Estimates for ideal, clean interfaces

## YSi(111)–Rh(001) interface
ML-estimated r²SCAN+rVV10 results
remark: this method has passed no lab check, and failed one on pairs that react
work of separation: 4.05 J/m²

## VC(001)–La(001) interface
ML-estimated r²SCAN+rVV10 results
remark: this method has passed no lab check, and failed one on pairs that react
work of separation: 2.34 J/m²